ML estimates for possibly hypothetical materials:

GdF3 [Cmcm] / ML-DFT-r2SCAN / birefringence: 0.039
LaIrSbO6 [P312] / ML-DFT-HSE06 / birefringence: 0.267
CaMg2WN4 [Pmn21] / ML-DFT-r2SCAN / birefringence: 0.056
potassium metaphosphate (KPO3) [C2/m] / ML-DFT-HSE06 / birefringence: 0.030
Li3InFeSnS6 [P2/m] / ML-r2SCAN and PBEsol+U / birefringence: 0.357
Sm3MnAlS7 [P63] / ML-r2SCAN and HSE06 / birefringence: 0.018
Sr6P3N [R-3] / ML-r2SCAN and r2SCAN+rVV10 / birefringence: 0.038
Bi2Te2PdPtO12 [P-31c] / ML-DFT-HSE06 / birefringence: 0.111
CuC6N2H4SBr [Ima2] / ML-DFT-HSE06 / birefringence: 0.534
AlMo4Te4Se4 [C2] / ML-DFT-r2SCAN / birefringence: 0.067
K4In2O5 [P21/c] / ML-r2SCANh, of the electrons alone, at long wavelengths / birefringence: 0.068
La4Gd6Mg2V9Fe3O36 [F222] / ML-DFT-HSE06 / birefringence: 0.074
RaZnGa4O8 [Imm2] / ML-r2SCAN, of the electrons alone, at long wavelengths / birefringence: 0.026
uranium oxytetrafluoride (UOF4) [R3m] / ML-DFT-HSE06 / birefringence: 0.051
niobium oxytribromide (NbOBr3) [Pm] / ML-DFT-HSE06 / birefringence: 0.215
Al4Ti3O12 [Aea2] / ML-DFT-HSE06 / birefringence: 0.100
La4Bi2O9 [Ama2] / ML-DFT-r2SCAN / birefringence: 0.062
La4Ti3O12 [Pc] / ML-DFT-r2SCAN / birefringence: 0.088
Sc2Zr2O7 [P21/c] / ML-r2SCAN, of the electrons alone, at long wavelengths / birefringence: 0.063
CaPdPuO6 [P-31c] / ML-DFT-HSE06 / birefringence: 0.655
ZnSrSn2O6 [Pca21] / ML-HSE06, on the structure from r2SCAN+U, of the electrons alone, at long wavelengths / birefringence: 0.019
AgGa3As2Se2 [P-4m2] / ML-DFT-HSE06 / birefringence: 0.049
phosphenic fluoride (PO2F) [Cc] / ML-DFT-r2SCAN / birefringence: 0.083
Zn3Si3Mo3N10 [P21/c] / ML-r2SCAN, of the electrons alone, at long wavelengths / birefringence: 0.653
Rb3Ti2Br9 [Cmc21] / ML-DFT-HSE06 / birefringence: 0.047
Sc2Se2S [C2/m] / ML-r2SCAN and r2SCAN+rVV10 / birefringence: 0.134
Sr7Ir4O13 [P21/c] / ML-DFT-HSE06 / birefringence: 0.309
KCr5S8 [C2/m] / ML-DFT-HSE06 / birefringence: 0.307
strontium aluminum fluoride (SrAlF5) [I-4m2] / ML-HSE06, on the structure from r2SCAN, of the electrons alone, at long wavelengths / birefringence: 0.010
SrMn2(As2O7)2 [P-43m] / ML-DFT-HSE06 / birefringence: 0.010
Sr2GeSiP4 [I-4] / ML-DFT-HSE06 / birefringence: 0.177
BeGa4As4S [R3m] / ML-DFT-r2SCAN / birefringence: 0.057